{"formula": "CaPt2Si2", "sg": "I4/mmm", "xc": "ML-DFT (r2SCAN)", "electrical resistivity at 300 K [μΩ cm]": 24.0}
{"formula": "melt-quenched amorphous Te₂₃.₁W₇.₇O₆₉.₂", "xc": "ML-DFT (r2SCAN)", "remark": "a learned potential made the glass", "static dielectric constant ε_0": 24.8}
{"formula": "BaBiClO₂", "sg": "Cmcm", "xc": "ML-DFT (r2SCAN)", "remark": "without LO-TO splitting", "maximum zone-center phonon frequency (no LO-TO splitting) [cm^-1]": 556}
{"formula": "BiCs₅Mo₄O₁₆", "sg": "C2/c", "case": "point defect Ga_{Bi}, in the growth environment that most promotes this defect", "xc": "ML-r2SCAN with HSE06 band edges", "remark": "further charges may be stable", "E_form (E_F at midgap) [eV]": 0.79}
{"formula": "C12H12CdI2N2O2", "sg": "P-1", "case": "N vacancy", "xc": "ML-hybrid DFT (HSE06)", "remark": "further charges may be stable", "ε(+/0) − E_v [eV]": 1.21}
{"formula": "interface between a-PTaO₄ and monolayer MoS₂", "xc": "ML-r2SCAN with hybrid band edges", "remark": "a learned potential made the glass; this method failed a lab check", "conduction band offset E_c(PTaO₄) − E_c(MoS₂) [eV]": 1.27}
{"formula": "HgCdSe2", "sg": "P3m1", "case": "(10-11) surface", "xc": "ML-DFT (r2SCAN)", "E_ad of Cl using r²SCAN [eV]": 0.31}
{"formula": "(011̄2)-oriented CdHgSSe surface", "sg": "R3m", "case": "from the bulk band edges", "xc": "ML-hybrid DFT (HSE06)", "valence band maximum below the vacuum level [eV]": 5.99}
{"formula": "amorphous Sb18Al23Se43S16", "xc": "ML-r2SCAN+rVV10", "remark": "a learned potential made the glass", "formation energy [eV atom⁻¹]": -0.64}
{"formula": "BaLa3Ru", "sg": "Cmmm", "xc": "ML-DFT (r2SCAN)", "predicted bandgap [eV]": 0.00}
{"formula": "melt-quenched amorphous Sc₂₁.₆Lu₁₅.₆B₂.₈O₆₀", "xc": "ML-DFT (r2SCAN)", "remark": "a learned potential made the glass", "static dielectric constant ε_0": 16.9}
{"formula": "Hg(ClO3)2", "sg": "P3", "xc": "ML-r2SCAN+rVV10", "rigidity modulus [GPa]": 10.2}